In place of calculations or measurements, all entries below give a machine-learned model's estimate of what the named method would yield. Some random noise has been added.

Property: dopant segregation energy (best interface site relative to the semiconductor interior, negative if the interface is preferred); system: Be at a site normally held by Si at the plane of contact between Al (fcc) and SiGe(110) (remark: an idealized interface); ML-estimated r2SCAN value: about -0.4 eV.
Within ML-estimated r2SCAN, the segregation energy (final minus initial energy as the dopant leaves the semiconductor interior for the best interface site) for Zn substituting for Si at the interface that SiGe(001) forms with Cr3Si (remark: an idealized interface) comes to -1.3 eV.
If you need the energy of segregation (dopant at the optimal interface site minus dopant in the semiconductor) for In on a host lattice site located at the Si(110)/ScCo (relaxed from COD 1523971) boundary (remark: an idealized interface), ML-estimated r2SCAN gives -1.1 eV.
The predicted interfacial dopant segregation energy for IrGe (MnP type) on Ge(110) with the Ag_i defect at the interface (remark: an idealized interface), using ML-estimated r2SCAN, is -2.34 eV.
The energy of segregation (dopant at the optimal interface site minus dopant in the semiconductor) for the N interstitial at the buried interface of TaC (rock salt)-covered Si(001) (remark: an idealized interface), according to ML-estimated r2SCAN, is -1.99 eV.
For a single Mg atom replacing Si at the Si(001) face beneath a layer of Rh2Ge (remark: an idealized interface), the ML-estimated r2SCAN interfacial segregation energy (energy at the preferred interface site, taking the semiconductor interior as zero) is -3.1 eV.
System: Ni at an interstitial site at the Ag3Sb (relaxed from COD 1510041)/Si(111) interface (remark: an idealized interface); functional: ML-estimated r2SCAN; dopant segregation energy (best interface site relative to the semiconductor interior, negative if the interface is preferred): about -1.1 eV.
